Learned estimates of DFT results for known or invented materials:

With ML-HSE06, we obtain for Co3Cu4O6 (space group P-3m1) an electronic dielectric constant of 6.96.
With ML-r²SCAN, we obtain for Li3Nb3P2Se2O17 (space group No. 14) an electronic contribution to the dielectric constant from r2SCAN of 3.79.